Estimates, from a fitted model

For each compound: ML-estimated P-wave velocity [km·s⁻¹]; ML-estimated heat of formation [eV/at.]; ML-estimated modulus of compression [GPa]
Cr0.97Ni0.03 | 6.5, 0.06, 160
Ca3Ge2H6O10 | 5.7, -2.07, 67
Sr5La3Si4 | 4.12, -0.54, 42
CaSbIr | 4.12, -0.74, 110
CaZr(BiO3)2 | 4.41, -2.40, 80
Ba2Dy2O5 | 4.92, -3.47, 100
CuRu2 | 5.7, 0.11, 230
K8Mn13.3Sb28O4.7 | 3.35, -0.49, 32
Ti2C0.94B0.06S | 8.4, -1.35, 190
Co4Sb4.12Si7.88 | 5.9, -0.20, 120
K0.968Ca0.02Al0.98Mg0.032Si2O6 | 7.2, -3.16, 74
CuTaSeO | 4.27, -1.32, 130
ZnZrNi2Sb2 | 4.72, -0.60, 100
Fe0.2Sn0.8 | 3.81, -0.02, 74
Na6CdGeSb2P2 | 3.77, -0.43, 30
PdW7 | 5.0, 0.06, 320